ML-HSE06 gives tetragonal CaHf(SO4)F4 (No. 82) an estimated bandgap of 7.7 eV.

ML-HSE06 predicts that monoclinic Tl2Rh2NpS6 (No. 4) has an estimated bandgap of 1.2 eV.